Machine-learning estimates, not calculations

crystal & space group & case & theory & result \\
\hline
4H-SiC & - & Mn(i) with charge +1 & ML-r2SCAN & long-range migration barrier 3.27 eV \\
La2O3 & P-3m1 & migration of interstitial S, hexagonal, charge 0 & ML-predicted r2SCAN & hopping barrier for long-range diffusion 0.89 eV \\